- Dy2HfO5 in P-1: ML-r2SCAN meta-GGA density 8.8 g/cm³
- CsLa2ZnS4I in I4/mcm: ML-r2SCAN meta-GGA density 4.8 g/cm³
- Cd(SeH)Cl in C2/m: ML-r2SCAN+rVV10 density 4.2 g/cm³
- Na3(BiO4)F in P-43m: ML-r2SCAN meta-GGA density 4.3 g/cm³